Calculated results with some random noise added

Formula & Symmetry & Case & Functional & Remark & Result \\
\hline
α-quartz SiO2 & P3221 & S_O substitution beside Hf in place of one Si atom & approximate HSE06 & - & energy released by the reaction Hf_Si(0) + S_O(0) → Hf_Si–S_O(0) -0.17 eV \\
monoclinic HfO2 & - & nearest-neighbor pair of a V_O vacancy and substitutional Al on the Hf sublattice & approximate HSE06 & - & binding energy (attraction positive) for Al_Hf(-1) + v_O(+1) → Al_Hf–v_O(0) 0.71 eV \\
HfZrO4 & Pc & La_Hf-Mg_Hf complex, an ordered alloy & approximate HSE06 & the host may rearrange around La_Hf–Mg_Hf(+1); the host may rearrange around Mg_Hf(+1); a lower state of Mg_Hf(+1) may be missing & complex binding energy, La_Hf(0) + Mg_Hf(+1) → La_Hf–Mg_Hf(+1) 1.23 eV \\
4H-SiC & - & nearest-neighbor pair of a Mg_Si substitution and a Ge_Si substitution & approximate HSE06 & - & pair binding energy for a Fermi level at mid-gap -0.13 eV \\